Sc3MnBi5 (P63/mcm) was studied in ML-r²SCAN+rVV10, where its SOC-corrected formation energy equals -0.5 eV per atom. FeSn23Ge8Te32 (Cm) was studied in ML-r²SCAN+rVV10, where its SOC-corrected formation energy equals -0.2 eV per atom.